Properties predicted by machine learning for materials that may not exist (not calculations):

[ML-DFT (r2SCAN)] Sr3Si3BiO11 (space group Pa-3) (remark: without LO-TO splitting): highest optical phonon frequency at Γ = 1011 cm^-1
[ML-DFT (r2SCAN)] Er2O2S (space group P-3m1) (remark: without LO-TO splitting): highest optical phonon frequency at Γ = 478 cm^-1
[ML-DFT (r2SCAN)] Ti4La4SrO15 (space group P3c1) (remark: without LO-TO splitting): highest optical phonon frequency at Γ = 794 cm^-1
[ML-DFT (r2SCAN)] Ti2ZrO6 (space group C2/m) (remark: without LO-TO splitting): highest optical phonon frequency at Γ = 811 cm^-1
[ML-DFT (r2SCAN)] Hf3InN5 (space group C2/m) (remark: without LO-TO splitting): highest optical phonon frequency at Γ = 760 cm^-1
[ML-DFT (r2SCAN)] FeCu3GePt3F24 (space group Cc) (remark: without LO-TO splitting): highest optical phonon frequency at Γ = 675 cm^-1
[ML-DFT (r2SCAN)] Y2OSeF2 (space group P6_3/m) (remark: without LO-TO splitting): highest optical phonon frequency at Γ = 552 cm^-1
[ML-r²SCAN+rVV10] Cu2CdSnSeS3 (space group P-3m1) (remark: without LO-TO splitting): highest optical phonon frequency at Γ = 330 cm^-1